Correction: the ML-estimated forbidden gap of Rb$_{2}$CdGe$_{3}$Se$_{8}$ is 2.20 eV. Correction: the ML-estimated shear wave velocity of TiCoBi is 2354 m/s. Correction: the ML-estimated volume per atom of SrSbH5O6 is 10.01 Å³. Correction: the ML-estimated forbidden gap of Al$_{0.77}$In$_{0.23}$N is 4.05 eV.